Values estimated by a neural network for materials that may not exist (not calculations)

We ran ML-DFT-r2SCAN on tetragonal BeWC₂ in I4̄2d and found that its ω_p,max is 2.7 eV.

We ran ML-DFT-r2SCAN on tetragonal Al₃AgSc₂Ge₄ in P4̄m2 and found that its ω_p,max is 4.4 eV.

We ran ML-DFT-r2SCAN on trigonal Nb₂₁Ta₂Zr₃Sb₆ in P3̄m1 and found that its ω_p,max is 2.6 eV.

We ran ML-DFT-r2SCAN on orthorhombic W₈YLa₃ in Pmm2 and found that its ω_p,max is 3.6 eV.

We ran ML-DFT-r2SCAN on orthorhombic CoTiB₃ in Cmcm and found that its ω_p,max is 3.1 eV.

When monoclinic MoLaTi₃ in C2/m is calculated with ML-DFT-r2SCAN, the ω_p,max is 2.5 eV.

When tetragonal Pd₇ZrSi₂ in I4/mmm is calculated with ML-DFT-r2SCAN, the ω_p,max is 4.3 eV.

We ran ML-DFT-r2SCAN on tetragonal Ba₄Zn₃AuZr₂ in P4̄m2 and found that its ω_p,max is 2.5 eV.

We ran ML-r2SCAN+rVV10 on rhombohedral Sr₃Th₈AsTe₄ in R3̄m and found that its ω_p,max is 2.4 eV.

We ran ML-DFT-r2SCAN on trigonal FeTi₃C₂N₂ in P3m1 and found that its ω_p,max is 2.9 eV.

We ran ML-DFT-r2SCAN on tetragonal Co₇Tm₂Si₃ in P4/n and found that its ω_p,max is 2.6 eV.

When orthorhombic Ag₂CoSc₅ in Pbam is calculated with ML-DFT-r2SCAN, the ω_p,max is 2.5 eV.

When Ba4AgP4Pt4 in Pmn21 is calculated with ML-r2SCAN+rVV10, the ω_p,max is 3.0 eV.

We ran ML-DFT-r2SCAN on Ti6C5Sb in P63/mmc and found that its ω_p,max is 3.8 eV.

When Cu12Sn7Te14AsS in P2/m is calculated with ML-r2SCAN+rVV10, the ω_p,max is 2.7 eV.

When orthorhombic Ni₆MoV in Pmm2 is calculated with ML-DFT-r2SCAN, the ω_p,max is 4.0 eV.

When tetragonal CuAlSbO in P4/nmm is calculated with ML-DFT-r2SCAN, the ω_p,max is 6.3 eV.

When Zr2AlC in P-3 is calculated with ML-DFT-r2SCAN, the ω_p,max is 4.3 eV.

We ran ML-DFT-r2SCAN on orthorhombic In₅Cu₃La₂ in Cmc2₁ and found that its ω_p,max is 3.7 eV.

We ran ML-r2SCAN+rVV10 on AmTa2O5 in P4/nmm and found that its ω_p,max is 2.3 eV.

We ran ML-DFT-r2SCAN on tetragonal La₂Te₂Sn in P4/mbm and found that its ω_p,max is 3.2 eV.

We ran ML-DFT-r2SCAN on orthorhombic La₇Si₆Ni₉Hg in Ama2 and found that its ω_p,max is 2.5 eV.

When rhombohedral V₁₂ScZr₁₀Ge₃ in R3̄m is calculated with ML-DFT-r2SCAN, the ω_p,max is 2.0 eV.

When tetragonal PdIrMgSi₂ in P4/nmm is calculated with ML-DFT-r2SCAN, the ω_p,max is 5.2 eV.

When orthorhombic AlPt₂RhY₃Ge₂ in Amm2 is calculated with ML-DFT-r2SCAN, the ω_p,max is 4.9 eV.

When BaCuGa2 in R-3m is calculated with ML-DFT-r2SCAN, the ω_p,max is 5.3 eV.

We ran ML-r2SCAN+rVV10 on monoclinic YSiPo in C2/m and found that its ω_p,max is 3.4 eV.

We ran ML-DFT-r2SCAN on rhombohedral AgBi₂B in R3m and found that its ω_p,max is 6.6 eV.

We ran ML-r2SCAN+U on monoclinic V₃Se₅Sb in C2/m and found that its ω_p,max is 1.2 eV.

We ran ML-DFT-r2SCAN on tetragonal FTiSn in P4/nmm and found that its ω_p,max is 4.9 eV.

We ran ML-DFT-r2SCAN on rhombohedral Al₃Sc₄Zr in R3̄m and found that its ω_p,max is 2.6 eV.

When tetragonal Ga₂PtNb in P4bm is calculated with ML-DFT-r2SCAN, the ω_p,max is 4.1 eV.